Machine-learning estimates, not calculations

We ran surrogate r2SCAN+rVV10 on the bcc Cr(100)/rhombohedral RbLuSe2(10-14) interface (remark: this method failed a lab check: work of separation) and found that its work of separation per unit area is 0.86 J/m².
We ran surrogate r2SCAN+rVV10 on the spinel MgSc2S4(110)/cubic PbS(110) interface and found that its work of separation per unit area is 0.65 J/m².
We ran surrogate r2SCAN+rVV10 on the orthorhombic Nb3B4(001)/perovskite YScO3(001) interface (remark: this method failed a lab check: work of separation) and found that its work of separation per unit area is 2.51 J/m².
We ran surrogate r2SCAN+rVV10 on the tetragonal Ti4O5(100)/cubic BaZrO3(100) interface (remark: this method failed a lab check: work of separation) and found that its work of separation per unit area is 1.69 J/m².